The following values are all machine-learning estimates of the named functional's results, rather than calculations or measurements. Some random noise has been added.

Applied to the Au(111)/B-ended CuAl2-type W2B(001) interface after the addition of Al at a dose of 9.7e14 cm^-2 (remark: not checked against measurements), estimated r2SCAN gives the relaxed work of adhesion as about 2.5 J/m².
Estimated HSE06 binding energy (drop in energy from two distant neutral defects to one neutral pair) for the 1NN complex of one Ga atom in place of a host Zn atom with the La_Zn substitutional defect in ZnS (F-43m): 0.7 eV.
We consider Ti3Au (relaxed from COD 1510314) on Si(001) with substitutional S on the Si site at the interface (remark: an idealized interface), for which the estimated r2SCAN segregation energy (final minus initial energy as the dopant leaves the semiconductor interior for the best interface site) is about -2.86 eV.
In estimated r2SCAN, the work of separation (relaxed separated slabs minus the joined interface, per unit area, with the impurity on its preferred side) associated with Cr(110) on FeB-type TiB(210) with Al at an areal density of 12.8 nm^-2 where the two meet (remark: not checked against measurements) is about 3.7 J/m².
Question: For the Se-on-Ge substitution adjacent to an extra O atom between lattice sites in SiGe, ordered as zinc blende (the real alloy is random), what is the pair stabilization energy (energy saved by combining two neutral defects into a neutral complex) in estimated HSE06? Answer: about 1.11 eV.
For the relaxed separation work for the interface between Ru(0001) and rock salt-type SrO(110) containing Mn at 4.5 atoms per nm² (remark: not checked against measurements), the estimated r2SCAN value is about 2.6 J/m2.
The work of adhesion (energy per area to part the interface into relaxed surfaces, leaving the impurity where the energy is lower) obtained with estimated r2SCAN for 4H-type SiC(11-20) coated with CuAu(101), with Cl at an areal density of 11.2 nm^-2 at the boundary (remark: not checked against measurements) is 1.1 J/m².
